Values estimated by a neural network for real and hypothetical materials (not simulated directly).

According to ML-r²SCAN with HSE06's shift, a-In$_{0.68}$Zn$_{0.21}$Ga$_{0.11}$O$_{1.395}$ (remark: a learned potential made the glass; this method failed a lab check) has an estimated Tauc gap energy E$_T$ of 2.02 eV.
At the ML-r²SCAN with HSE06's shift level, a-Hf$_{0.73}$In$_{0.27}$O$_x$N$_y$ (N/(N+O) = 0.05) (remark: a learned potential made the glass; this method failed a lab check) shows an estimated Tauc gap energy E$_T$ of 4.01 eV.
According to ML-r²SCAN with HSE06's shift, amorphous Nb46Ti31Al23 oxide (remark: a learned potential made the glass; this method failed a lab check) has an estimated Tauc gap energy E$_T$ of 4.17 eV.
At the ML-r²SCAN with HSE06's shift level, amorphous Ta56Sr44 oxide (remark: a learned potential made the glass; this method failed a lab check) shows an estimated Tauc gap energy E$_T$ of 5.13 eV.